{"formula": "tetragonal Mo5 Rh2 Ti3", "sg": "P4/mmm", "xc": "ML-r2SCAN+rVV10", "magnetic moment [μB per atom]": 0.000}
{"formula": "trigonal As2 Ba2 Sr1", "sg": "P-3m1", "xc": "ML-r2SCAN+rVV10", "magnetic moment [μB per atom]": 0.000}
{"formula": "tetragonal B1 Cu1 F5", "sg": "P4/n", "xc": "ML-r2SCAN", "magnetic moment [μB per atom]": 0.000}
{"formula": "triclinic As1 Mg1 Mn1 O8 Ti3", "sg": "P1", "xc": "ML-r2SCAN+U", "magnetic moment [μB per atom]": 0.001}
{"formula": "monoclinic Ca15 Hf1 O48 Zr16", "sg": "Cm", "xc": "ML-r2SCAN", "magnetic moment [μB per atom]": 0.002}
{"formula": "orthorhombic In3 Pd2 Sc1", "sg": "Cmmm", "xc": "ML-r2SCAN", "magnetic moment [μB per atom]": 0.000}
{"formula": "tetragonal Ba1 K1 O6 W1 Y1", "sg": "P4_2/mmc", "xc": "ML-r2SCAN+rVV10", "magnetic moment [μB per atom]": 0.000}
{"formula": "ScTa2Re3W4", "sg": "P4/nmm", "xc": "ML-r2SCAN", "magnetic moment [μB per atom]": 0.000}